Values estimated by a neural network for possibly hypothetical materials (not simulated directly):

Calculations on hexagonal Ba9ScSb9Pd7 in #194 with ML-PBEsol yield a shear elastic modulus of 25.5 GPa.
With ML-r²SCAN, we obtain for orthorhombic barium neodymium zirconium nitride BaNd2ZrN4 in #42 an ε_∞ of 7.75.
Calculations on cubic LHO in #227 with ML-PBEsol (remark: without LO-TO splitting) yield a highest phonon wavenumber at q = 0 (without LO–TO splitting) of 738 1/cm.
Calculations on Ag2ZnPbS4 in I-42m with ML-r²SCAN+rVV10 (remark: without LO-TO splitting) yield a highest phonon wavenumber at q = 0 (without LO–TO splitting) of 319 1/cm.
Calculations on the orthorhombic Ru5Si3(010)/cubic LaAlO3(110) interface with ML-r²SCAN+rVV10 with HSE06 band edges (remark: this method failed a lab check) yield an electron Schottky barrier of 1.13 eV.
Calculations on YCuCo4Ge2 in R-3m with ML-r²SCAN yield a bulk modulus of 127 GPa.
Calculations on Fm-3m Ag(100) on Pnma Ni2Ge(001) with ML-r²SCAN+rVV10 (remark: this method failed a lab check) yield an interface separation energy of 2.52 J m-2.
Calculations on the (001) face of tetragonal RuRhGa2 intermetallic in #123 with ML-r²SCAN yield an E_surf of 2.09 J m-2.